## Mg2Mo3O8 (P63mc), Cu on Mg's site
an ML model of the study of a defect (r²SCAN, against HSE06's band edges) results
remark: further charges may be stable
defect's formation energy in mid-gap, under the growth that favours it: 0.8 eV

## In2AlAs3 (I-4m2), O on As's site
an ML model of the study of a defect (r²SCAN+rVV10, against HSE06's band edges) results
remark: further charges may be stable
defect's formation energy in mid-gap, under the growth that favours it: 2.8 eV

## GaV$_{4}$Se$_{8}$ (F$\bar{4}$3m), P$_\text{Se}$ defect, in the growth that favours it most
ML-r²SCAN+rVV10 with HSE06 band edges results
remark: further charges may be stable
formation energy with Fermi level in mid gap: 0.9 eV

## ordered ZnSnAs$_{1.5}$P$_{0.5}$ (C2), Fe$_\text{Sn}$ defect, in the growth that favours it most
ML-r²SCAN+rVV10 with HSE06 band edges results
remark: further charges may be stable
formation energy with Fermi level in mid gap: 1.5 eV

## ReC$_{2}$O$_{2}$I$_{2}$ (R$\bar{3}$), V$_\text{O}$ defect, in the growth that favours it most
ML-r²SCAN with HSE06 band edges results
remark: further charges may be stable
formation energy with Fermi level in mid gap: 2.4 eV

## RaZrO3 (Pm-3m), Zr on Ra's site, in the growth that favours it most
ML-r²SCAN with HSE06 band edges results
remark: further charges may be stable
formation energy with Fermi level in mid gap: -0.8 eV

## Zr$_{3}$Pt$_{3}$Si$_{4}$ (I$\bar{4}$3d), vanadium-on-Pt substitution
an ML model of the study of a defect (r²SCAN, against HSE06's band edges) results
remark: further charges may be stable
defect's formation energy in mid-gap, under the growth that favours it: 1.9 eV

## FrRbSb$_{3}$ (Fmmm), V$_\text{Fr}$ defect, in the growth that favours it most
ML-r²SCAN+rVV10 with HSE06 band edges results
remark: further charges may be stable
formation energy with Fermi level in mid gap: 0.6 eV

## ordered CdSe$_{0.8}$S$_{0.2}$ (P3m1), In$_\text{Cd}$ defect
an ML model of the study of a defect (r²SCAN+rVV10, against HSE06's band edges, with one trapped carrier's self-interaction removed) results
remark: further charges may be stable
defect's formation energy in mid-gap, under the growth that favours it: -0.5 eV

## Ag2CdSnSeS3 (Cm), As on Se's site, in the growth that favours it most
ML-r²SCAN+rVV10 with HSE06 band edges results
remark: further charges may be stable
formation energy with Fermi level in mid gap: 1.2 eV

## HgSe (P3$_{2}$21), N$_\text{Se}$ defect, in the growth that favours it most
ML-r²SCAN+rVV10 with HSE06 band edges results
remark: further charges may be stable
formation energy with Fermi level in mid gap: 3.9 eV

## Ca6SnO8 (Fm-3m), interstitial Ga, in the growth that favours it most
ML-r²SCAN with HSE06 band edges results
remark: further charges may be stable
formation energy with Fermi level in mid gap: -0.1 eV

## Ca3SiO (Imma), Al on Si's site, in the growth that favours it most
ML-r²SCAN with HSE06 band edges results
remark: further charges may be stable
formation energy with Fermi level in mid gap: 0.4 eV

## La$_{3}$YO$_{6}$ (R$\bar{3}$), Cu$_\text{i}$ defect, in the growth that favours it most
ML-r²SCAN with HSE06 band edges results
remark: further charges may be stable
formation energy with Fermi level in mid gap: 1.9 eV

## Y2W4O15 (P21/c), Mg on Y's site, in the growth that favours it most
ML-r²SCAN with HSE06 band edges results
remark: further charges may be stable
formation energy with Fermi level in mid gap: 1.2 eV

## ordered Na$_{1.5}$Li$_{0.5}$CeS$_{3}$ (C2/m), V$_\text{Na}$ defect, in the growth that favours it most
ML-r²SCAN with HSE06 band edges results
remark: further charges may be stable
formation energy with Fermi level in mid gap: 0.9 eV

## orthorhombic Sr$_{2}$ScGaO$_{5}$, H$_\text{i}$ defect, in the growth that favours it most
ML-r²SCAN with HSE06 band edges results
remark: further charges may be stable
formation energy with Fermi level in mid gap: 0.9 eV

## TlLuTe$_{2}$ (R$\bar{3}$m), Mg$_\text{Lu}$ defect, in the growth that favours it most
ML-r²SCAN+rVV10 with HSE06 band edges results
remark: further charges may be stable
formation energy with Fermi level in mid gap: -0.6 eV

## Sr$_{12}$Si$_{2}$Se$_{13}$ (Pm$\bar{3}$m), H$_\text{i}$ defect
an ML model of the study of a defect (r²SCAN+rVV10, against HSE06's band edges) results
remark: further charges may be stable
defect's formation energy in mid-gap, under the growth that favours it: 0.7 eV

## SiO$_{2}$ (C2/c), N$_\text{O}$ defect
an ML model of the study of a defect (r²SCAN, against HSE06's band edges) results
remark: further charges may be stable
defect's formation energy in mid-gap, under the growth that favours it: 2.3 eV

## sinoite (Si$_{2}$ON$_{2}$), H$_\text{i}$ defect
an ML model of the study of a defect (r²SCAN, against HSE06's band edges) results
remark: further charges may be stable
defect's formation energy in mid-gap, under the growth that favours it: 2.1 eV

## CaZrS$_{3}$ (Pnma), N$_\text{S}$ defect, in the growth that favours it most
ML-r²SCAN with HSE06 band edges results
remark: further charges may be stable
formation energy with Fermi level in mid gap: 1.8 eV

## SrLaAl$_{3}$O$_{7}$ (Cmm2), La$_\text{Sr}$ defect, in the growth that favours it most
ML-r²SCAN with HSE06 band edges results
remark: further charges may be stable
formation energy with Fermi level in mid gap: -1.5 eV

## Be$_{2}$SnSiAs$_{4}$ (I$\bar{4}$), Ag atom occupying a Be lattice site
an ML model of the study of a defect (r²SCAN, against HSE06's band edges) results
remark: further charges may be stable
defect's formation energy in mid-gap, under the growth that favours it: 0.7 eV